A fitted model's guesses for real and hypothetical materials (not simulated directly)

Task: estimate the ML-HSE06 result for the point defect S$_{\mathrm{Ba}}$ in BaS [#225] (remark: further charges may be stable).
Answer: transition level ε(+1/0) measured from the VBM 0.7 eV

Task: estimate the ML-HSE06 result for the point defect Br$_{\mathrm{S}}$ in olivine-type Ca$_2$SiS$_4$ (remark: further charges may be stable).
Answer: transition level ε(+1/0) measured from the VBM 2.9 eV

Task: estimate the ML-HSE06 result for Bi on Ag's site in AgZnAlF6 [P-31c] (remark: further charges may be stable).
Answer: transition level ε(+1/0) measured from the VBM 3.5 eV

Q: What does ML-r2SCAN with HSE06 band edges give for N on O's site in GaNbO4 [C2/m] (remark: further charges may be stable)?
A: The transition level ε(+1/0) measured from the VBM is 1.2 eV.

Q: What does ML-r2SCAN with HSE06 band edges give for the point defect Vac$_{\mathrm{P}}$ in Ca$_3$In$_2$P$_4$ [#1] (remark: further charges may be stable)?
A: The transition level ε(+1/0) measured from the VBM is 0.9 eV.

Q: What does ML-HSE06 give for the point defect Au$_{\mathrm{O}}$ in Pr$_3$Co$_5$P$_2$O$_{16}$ [#1] (remark: further charges may be stable; 4f levels left out)?
A: The transition level ε(+1/0) measured from the VBM is 1.2 eV.

Q: What does ML-r2SCAN+rVV10 with HSE06 band edges give for Re on Mo's site in MoSeS [P63mc] (remark: further charges may be stable)?
A: The transition level ε(+1/0) measured from the VBM is 1.0 eV.

Q: What does ML-HSE06 give for the point defect Cr$_{\mathrm{Hf}}$ in HfS$_2$ [#227] (remark: further charges may be stable)?
A: The transition level ε(+1/0) measured from the VBM is 0.0 eV.

Task: estimate the ML-r2SCAN with HSE06 band edges result for F vacancy in PdTiF6 [R-3] (remark: further charges may be stable).
Answer: transition level ε(+1/0) measured from the VBM 2.5 eV

Q: What does ML-r2SCAN with HSE06 band edges give for Mg on Cu's site in Cu2CdGeTe2S2 [C2] (remark: further charges may be stable)?
A: The transition level ε(+1/0) measured from the VBM is 1.0 eV.

Task: estimate the ML-HSE06 result for Mg on Cu's site in Cu2ZnSiTe4 [I-42m] (remark: further charges may be stable).
Answer: transition level ε(+1/0) measured from the VBM 1.0 eV

Task: estimate the ML-HSE06 result for interstitial H in InGa3N4 [Cm] (remark: further charges may be stable).
Answer: transition level ε(+1/0) measured from the VBM 2.2 eV